Surrogate-model predictions for materials that may not exist (not first-principles results)

Crystal, Space group, System, Theory, Remark, Result
glassy Al24.4Sc8.1Ti4.3Si1.9O61.2, -, -, ML-DFT-r2SCAN, a learned potential made the glass, energy of formation per atom -3.23 eV atom⁻¹
"NaSbO3/Pb0.5Ba0.5TiO3 heterostructure, strained to KTa0.75Nb0.25O3 (001)", -, -, an ML model of a dielectric-dependent hybrid + spin-orbit coupling, this method failed a lab check, conduction band lineup (Ba0.5Pb0.5TiO3 measured from NaSbO3) 1.22 eV
PdPt2B, Imma, -, ML-DFT-r2SCAN, -, estimated E_gap 0.00 eV
a-Ge0.8B0.2O1.9/4H-SiC stack, -, -, ML-r2SCAN with hybrid band edges, a learned potential made the glass; this method failed a lab check, conduction band discontinuity (Ge0.8B0.2O1.9 relative to 4H-SiC) 0.54 eV
lanthanum platinum silicide (LaPtSi), No. 62, -, ML-DFT-r2SCAN, -, orientation-averaged linear expansion coefficient α(300 K) 11.6 ppm/K
vanadium gallium antimonide (V5GaSb2), No. 71, -, ML-DFT-r2SCAN, -, estimated E_gap 0.00 eV
AsO3Sr, No. 140, -, ML-DFT-r2SCAN, -, bulk modulus K 98 GPa
CaGeSe3Sr, No. 62, -, ML-r2SCAN+rVV10, without LO-TO splitting, maximum zone-center phonon frequency (no LO-TO splitting) 238 1/cm
intermetallic Na2FeCu2, No. 72, (0 1 0) facet, ML-DFT-PBEsol, -, specific surface energy 0.36 J m⁻²
zirconium nitride (Zr5N2), No. 15, "neutral N vacancy, N-rich", ML-r2SCAN+rVV10, -, E_form 4.22 eV
Ca (111)/monazite-structured LaPO4 (010), -, -, ML-r2SCAN+rVV10 with HSE06 band edges, -, φ_Bn 1.97 eV
calcium zirconium oxide (CaZrO), No. 109, -, ML-DFT-r2SCAN, -, estimated E_gap 0.00 eV